Estimates, from a fitted model

Columns: ML-estimated linear thermal expansion coefficient [10⁻⁶/K]; ML-estimated volume per atom [Å³]; ML-estimated formation enthalpy [eV/atom]
Ta2Ge | 7.8 16.7 -0.38
Ta$_{3}$FeS$_{6}$ | 11.7 17.3 -1.14
Ag$_{2}$CaP$_{4}$O$_{12}$ | 12.5 13.1 -2.30
Hf0.14Mo0.86 | 5.9 16.2 -0.07
Nb2Ni3Bi2S11 | 13.5 19.4 -0.66
CeOs$_{2}$ | 6.9 18.6 -0.26
Sc$_{0.2}$B$_{0.8}$N | 4.7 8.9 -1.38
Hf$_{11}$Ge$_{3}$N$_{2}$O$_{25}$ | 5.9 11.5 -3.26
CuZn$_{2}$GaO$_{4}$ | 5.0 11.9 -1.69
K$_{0.4}$Cs$_{0.6}$ | 61.3 99 -0.04
Pd$_{0.94}$Ni$_{0.06}$O$_{2}$ | 7.4 10.7 -0.43
Ce$_{2}$Rh [I4/mcm, No. 140] | 11.8 26 -0.57
DyNiAl$_{2}$ | 12.7 17.7 -0.64
SmGa$_{15}$FeAg$_{3}$S$_{27}$ | 8.2 22 -0.91
CuTiHg$_{2}$ | 18.0 17.4 -0.10
Rh$_{3}$V$_{5}$ | 9.5 13.7 -0.27
PbTi$_{0.84}$V$_{0.16}$O$_{3}$ [P4mm, No. 99] | 6.6 13.0 -2.44
Sc$_{0.94}$Fe$_{0.06}$F$_{3}$ | 0.2 15.8 -4.13
Pt$_{0.97}$Si$_{0.03}$O$_{2}$ | 4.7 10.9 -0.64
Mo$_{6}$AgSe$_{8}$ | 14.2 20 -0.52
Sc0.9Gd0.1GaO3 | 8.1 11.0 -3.11
Yb$_{4}$Ti(SeO)$_{4}$ | 13.3 17.8 -2.67
N$_{13}$C$_{2}$ | 37.4 13.4 0.71
Ni$_{0.5}$Zn$_{1.5}$ | 18.0 13.2 -0.23